Neural-network predictions.

We ran ML-r2SCAN meta-GGA on a cesium cadmium nitrite(02-21) slab (space group R3, no. 146) and found that its ionization potential is 5.5 eV.
We ran ML-r2SCAN meta-GGA on a CsGaOI<sub>2</sub>(010) slab (space group Pbcm, no. 57) and found that its ionization potential is 6.0 eV.